formula & symmetry & theory & rigidity modulus [GPa] \\
\hline
tetragonal Ta4AsP3 & P-42m & ML-r2SCAN & 101 \\
orthorhombic Au3AlZr6Ac3 & Pbam & ML-r2SCAN & 31.8 \\
tetragonal CuBa4 & I4/m & ML-r2SCAN & 6.6 \\
Na2RuBiO6 & P21/c & ML-r2SCAN & 63 \\
Ba2YCu3O7 & Pmmm & ML-r2SCAN+U & 64 \\
trigonal Cu6Ti6Sr3B7S16 & P3 & ML-r2SCAN & 46.5 \\
monoclinic Th6N5Se & C2/m & ML-PBEsol & 80 \\
orthorhombic Pt2Ir2Bi13Ba5 & Fmmm & ML-r2SCAN+rVV10 & 15.7 \\
KAcSnO4 & I4mm & ML-r2SCAN & 55 \\
triclinic zinc hexafluorogermanate & P-1 & ML-r2SCAN+U & 32.5 \\
monoclinic NbZrO4 & P21/c & ML-r2SCAN & 87 \\
AuSi3 & I-4 & ML-r2SCAN & 36.5 \\